Estimates, from a fitted model

# ML-estimated average atomic volume [Å³]; ML-estimated shear modulus [GPa]; ML-estimated Debye θ [K]; ML-estimated formation enthalpy [eV/atom]; ML-estimated point of fusion [K]
SrNa₆S₄, 24 20 337 -1.47 1402
NdPdPb, 24 35 205 -0.81 1508
C₂IrGd, 13.6 80 337 -0.41 2105
SmNiMo2O8, 13.7 39 367 -2.32 1598
HoNi2N2, 10.9 100 430 -0.80 1909
SnBBr5, 30 6.1 122 -0.70 435
Tb₂Re₃Si₅ (No. 128), 16.4 90 358 -0.64 2124
TlS₁₆I₄, 29 6.3 148 -0.03 472